Machine-learning estimates for materials that may not exist (not calculations):

formula & symmetry & system & functional & result \\
\hline
Ti$_2$Te$_5$Se$_5$ & Fm$\bar{3}$, No. 202 & neutral V$_\text{Ti}$ defect, Ti-rich regime & ML-r²SCAN+rVV10 & E$_{form}$ 4.94 eV \\
BiCoO$_3$ & Pnma, No. 62 & - & ML-r²SCAN, quasi-harmonic to first order & r2SCAN-calculated average linear thermal expansivity at T = 300 K 11.4 10⁻⁶/K \\
La3Nb2SbMo6S10F12 & P3m1 & - & ML-r²SCAN+rVV10 & valence-band hole effective mass 3.4 m0 \\
Mg$_6$FeB$_3$Ir$_6$Pd$_3$ & P$\bar{3}$, No. 147 & - & ML-DFT (PBEsol) & enthalpy of formation -0.42 eV/atom \\